BaYbCdP$_{2}$ (space group Cmc2$_{1}$); ML-r²SCAN+rVV10; B$_{0}$ 53 GPa
(103)-oriented Ca$_{15}$PoS$_{14}$ surface (space group Immm), from the bulk band edges; ML-HSE; valence band maximum below the vacuum level 4.3 eV
junction between AlSb and InAlAs (25% In) on a (001) InP substrate; ML-HSE06 + spin-orbit coupling (remark: this method failed a lab check); valence band offset of AlSb with respect to In$_{0.25}$Al$_{0.75}$As 0.8 eV
Rb$_{3}$SbSe$_{4}$ (space group Pm), neutral vacant Se site ($\mathrm{Va_{Se}}$), Se-rich conditions; ML-r²SCAN; defect formation energy 0.8 eV